Rough figures, taken from calculations and perturbed at random

compound; space group; system; theory; remark; result
HfSiO4; I41/amd; N on O's site next to a vacancy of O; approximate HSE06 hybrid DFT; "the host may rearrange around N_O–v_O(+6); N_O–v_O(+6) may not be converged"; ε(6+/3+) − Ev 0.93 eV
cubic In2O3; -; nitrogen–hydrogen defect pair (N_O–H_i); approximate HSE06 hybrid DFT; -; binding energy of the complex (N_O^{-} + H_i^{+} -> (N_O–H_i)^{0}, isolated defects minus complex) 1.46 eV
zircon-type ZrSiO4; -; aluminum–nitrogen defect pair (Al_Si–N_O); approximate HSE06 hybrid DFT; the host may rearrange around Al_Si–N_O(+2); Ec − ε(3+/2+) 4.56 eV
monoclinic HfO2; #14; yttrium–yttrium defect pair (Y_Hf–Y_Hf); approximate HSE06 hybrid DFT; -; ε(0/−) − Ev 0.95 eV
baddeleyite (ZrO2); -; aluminum–nitrogen defect pair (Al_Zr–N_O); approximate HSE06 hybrid DFT; the host may rearrange around Al_Zr–N_O(0); ε(2+/0) − Ev 2.5 eV
zinc-blende GaP; F-43m; Si on Ga's site next to Si on Ga's site; approximate HSE06 hybrid DFT; -; binding energy of the complex (Si_Ga^{+} + Si_Ga^{+} + 2 e⁻ -> (Si_Ga–Si_Ga)^{0}, isolated defects minus complex) 0.01 eV
MgO; -; beryllium–vacancy pair moving on the magnesium sublattice, q=-2; approximate r2SCAN meta-GGA; -; ΔEm for 3D migration 2.06 eV
wurtzite GaN; P63mc; In on Ga's site next to interstitial H; approximate HSE06 hybrid DFT; -; binding energy of the complex (neutral pair from neutral constituents, isolated defects minus complex) 0.55 eV
cubic Y2O3; Ia-3; Al on Y's site next to a vacancy of O; approximate HSE06 hybrid DFT; -; binding energy of the complex (Al_Y^{0} + v_O^{2+} -> (Al_Y–v_O)^{2+}, isolated defects minus complex) 1.25 eV
Si2N2O; #36; vacancy–vacancy defect pair (v_N–v_Si); approximate HSE06 hybrid DFT; "v_N–v_Si(-1) can rearrange into a lower defect; v_N–v_Si can rearrange into a lower defect; v_N can rearrange into a lower defect; the host may rearrange around v_Si(-2); v_Si can rearrange into a lower defect"; binding energy of the complex (v_N^{+} + v_Si^{2-} -> (v_N–v_Si)^{-}, isolated defects minus complex) 5.29 eV
diamond cubic Si; Fd-3m; Al on Si's site next to interstitial Na; approximate HSE06 hybrid DFT; -; binding energy of the complex (neutral pair from neutral constituents, isolated defects minus complex) 1.62 eV
2H-MoS2; -; vacancy–vacancy defect pair (v_Mo–v_Mo); approximate HSE06 hybrid DFT; v_Mo–v_Mo can rearrange into a lower defect; binding energy of the complex (neutral pair from neutral constituents, isolated defects minus complex) 2.88 eV